| Formula | Symmetry | Theory | Remark | Minimum lattice thermal conductivity [W/m-K] |
|---|---|---|---|---|
| tetragonal Be₄Pd | I4/m | ML-r²SCAN | probably metallic, and in good metals electrons carry most of the heat | 2.0 |
| BeZnGe2As4 | I-4 | ML-r²SCAN | - | 0.8 |